Within ML-HSE06, on the structure from r2SCAN+U, of the electrons alone, at long wavelengths, NaLaGe2O6 (C2/c) is found to have a refractive index of 1.73. FeB2 (Pnma) was studied in ML-HSE06, where its refractive index equals 5.11. monoclinic caesium hydrogen sulphate was studied in ML-r²SCAN, where its refractive index equals 1.512. DyHI$_2$ (P$\bar{4}$m2, tetragonal) was studied in ML-HSE06, where its refractive index equals 2.21. TiGeO4 (I-4m2) was studied in ML-r²SCAN, where its refractive index equals 2.20. Ag$_2$HgPbS$_4$ (Pmn2$_1$, orthorhombic) was studied in ML-HSE06, where its refractive index equals 2.83. Cu$_3$Ga$_3$O$_{14}$Si$_2$Ta (P321, trigonal) was studied in ML-HSE06, where its refractive index equals 1.82. Within ML-r²SCAN, CNaTe (P2$_1$/c, monoclinic) is found to have a refractive index of 2.33.